Q: What does ML-r²SCAN give for TiVAlFe [P-3m1]?
A: The resistivity at 300 K is 71 μΩ cm.

Task: estimate the ML-r²SCAN result for tetragonal VCu$_2$Sb$_2$Pt$_2$S$_5$ [P4mm].
Answer: resistivity at 300 K 73 μΩ cm

Task: estimate the ML-r²SCAN result for tetragonal KHf$_2$Sb$_2$O [P4/mbm].
Answer: resistivity at 300 K 58 μΩ cm

Q: What does ML-r²SCAN give for rhombohedral Hf$_7$TiNi$_2$N$_4$ [R$\bar{3}$m]?
A: The resistivity at 300 K is 67 μΩ cm.

Q: What does ML-r²SCAN give for monoclinic In$_3$NiO$_2$ [C2/c]?
A: The resistivity at 300 K is 43 μΩ cm.

Q: What does ML-r²SCAN give for tetragonal Sm$_2$MnCr$_3$Si$_4$ [I4/mmm]?
A: The resistivity at 300 K is 75 μΩ cm.

Q: What does ML-r²SCAN give for monoclinic ordered Zr$_{2.5}$Ti$_{2.5}$O [C2/m]?
A: The resistivity at 300 K is 98 μΩ cm.

Q: What does ML-r²SCAN give for orthorhombic La$_3$AlPt$_2$ [Pbcn]?
A: The resistivity at 300 K is 158 μΩ cm.

Task: estimate the ML-PBEsol + SOC result for tetragonal LaMgGa$_2$ [I$\bar{4}$2m].
Answer: resistivity at 300 K 49 μΩ cm

Q: What does ML-PBEsol give for YZr3N4 [Pm-3m]?
A: The resistivity at 300 K is 13 μΩ cm.

Q: What does ML-r²SCAN give for YNi4P2 [R-3m]?
A: The resistivity at 300 K is 21 μΩ cm.

Q: What does ML-r²SCAN give for cubic Zr$_7$TaBa$_8$ [Fm$\bar{3}$m]?
A: The resistivity at 300 K is 130 μΩ cm.

Task: estimate the ML-r²SCAN result for cubic Zr$_4$Sb$_3$ [I$\bar{4}$3d].
Answer: resistivity at 300 K 96 μΩ cm

Q: What does ML-r²SCAN give for hexagonal LiCeYZr$_2$B$_{18}$ [P6$_3$/mmc]?
A: The resistivity at 300 K is 22 μΩ cm.

Task: estimate the ML-r²SCAN result for tetragonal OsAg [P4/nmm].
Answer: resistivity at 300 K 10 μΩ cm

Task: estimate the ML-r²SCAN result for tetragonal La$_2$Cu$_2$Tl [P4/mbm].
Answer: resistivity at 300 K 73 μΩ cm

Q: What does ML-PBEsol + SOC give for orthorhombic Mg$_7$Ti$_3$Fe$_7$Ge$_{15}$ [Cmmm]?
A: The resistivity at 300 K is 111 μΩ cm.

Task: estimate the ML-r²SCAN result for hexagonal MgGa$_2$ [P6/mmm].
Answer: resistivity at 300 K 10 μΩ cm

Q: What does ML-r²SCAN give for tetragonal LuYCo$_2$C$_2$ [P4$_2$/mcm]?
A: The resistivity at 300 K is 30 μΩ cm.

Q: What does ML-PBEsol give for cubic CuRh$_4$S$_8$ [F$\bar{4}$3m]?
A: The resistivity at 300 K is 211 μΩ cm.

Task: estimate the ML-PBEsol result for orthorhombic Fe$_2$Ni$_3$Pd$_3$Rh$_2$Se$_{15}$ [Amm2].
Answer: resistivity at 300 K 94 μΩ cm

Task: estimate the ML-r²SCAN result for YIrGa3 [Pm-3m].
Answer: resistivity at 300 K 44 μΩ cm

Task: estimate the ML-r²SCAN result for monoclinic Ba$_{12}$ZnAg$_3$Au$_3$ [Pc].
Answer: resistivity at 300 K 168 μΩ cm

Q: What does ML-PBEsol give for trigonal RbZrNbBi$_4$ [P$\bar{3}$m1]?
A: The resistivity at 300 K is 59 μΩ cm.

Q: What does ML-PBEsol + SOC give for tetragonal ThSc$_{11}$Ta$_4$CN$_{16}$ [P4/nmm]?
A: The resistivity at 300 K is 23 μΩ cm.

Q: What does ML-r²SCAN give for tetragonal Sc$_6$ZrN$_7$ [I4/mmm]?
A: The resistivity at 300 K is 17 μΩ cm.

Task: estimate the ML-r²SCAN result for hexagonal CrTe [P6$_3$/mmc].
Answer: resistivity at 300 K 40 μΩ cm

Task: estimate the ML-r²SCAN result for monoclinic Ca$_2$TmTi$_3$SiGe$_2$ [Pm].
Answer: resistivity at 300 K 115 μΩ cm

Q: What does ML-r²SCAN give for hexagonal BaRh [P6$_3$/mmc]?
A: The resistivity at 300 K is 31 μΩ cm.

Q: What does ML-r²SCAN give for tetragonal SrAg$_2$Mn$_2$ [I4/mmm]?
A: The resistivity at 300 K is 31 μΩ cm.

Q: What does ML-PBEsol give for orthorhombic Cs$_2$PaGa$_4$Ni$_3$O$_5$ [Pmmn]?
A: The resistivity at 300 K is 35 μΩ cm.

Q: What does ML-r²SCAN give for orthorhombic In$_2$Ga$_2$C [Pma2]?
A: The resistivity at 300 K is 18 μΩ cm.